{"compound": "a-Se34In27Ga20Te19", "method": "ML-r²SCAN", "remark": "a learned potential made the glass", "total dielectric constant (electronic + ionic)": 18.1}
{"compound": "amorphous Si31N25B33C11 at 2.808 g/cm³", "method": "ML-r²SCAN", "remark": "a learned potential made the glass", "total dielectric constant (electronic + ionic)": 14.3}
{"compound": "a-Ge0.78Zr0.22O2", "method": "ML-r²SCAN", "remark": "a learned potential made the glass", "total dielectric constant (electronic + ionic)": 8.4}
{"compound": "amorphous Mn67Pb27B6 oxide", "method": "ML-r²SCAN", "remark": "a learned potential made the glass", "total dielectric constant (electronic + ionic)": 14.9}